formula & method & remark & mean coordination number \\
\hline
amorphous Fe54Ni33Si13 & ML-DFT (r2SCAN) & a learned potential made the glass & 12 \\
a-As$_{8}$Sb$_{25}$Se$_{67}$ (at.%) & ML-r2SCAN+rVV10 & a learned potential made the glass & 2 \\
Co$_{88}$Zr$_{7}$P$_{5}$ metallic glass (at.%) & ML-DFT (r2SCAN) & a learned potential made the glass & 12 \\
a-Ge$_{23}$Se$_{55}$S$_{22}$ (at.%) & ML-r2SCAN+rVV10 & a learned potential made the glass & 2 \\